# Values estimated by a neural network for known or invented materials

[ML-r2SCAN] monoclinic Li₆Gd(InO₃)₃ (P2₁/c): net magnetic moment μ = 0.004 μ_B/atom
[ML-r2SCAN] Cu6Sc2Al4O15 (P2/c): net magnetic moment μ = 0.000 μ_B/atom
[ML-r2SCAN] trigonal Na₇ThSc₁₂S₂₀ (P3̄m1): net magnetic moment μ = 0.000 μ_B/atom
[ML-r²SCANh] Si2GeTeS4 (P-1): net magnetic moment μ = 0.000 μ_B/atom
[ML-r²SCAN+U] hexagonal VTe₃S₆ (P6₃/mcm): net magnetic moment μ = 0.001 μ_B/atom
[ML-r²SCAN+rVV10] monoclinic Ba₂Fe₂UTe₅ (C2/m): net magnetic moment μ = 0.001 μ_B/atom
[ML-rev-vdW-DF2] rhombohedral ScSn₆Pd₅ (R3̄m): net magnetic moment μ = 0.000 μ_B/atom
[ML-r²SCAN+rVV10] triclinic Ru₂₆H₂₂Pd₃N₈O₁₀ (P1̄): net magnetic moment μ = 0.001 μ_B/atom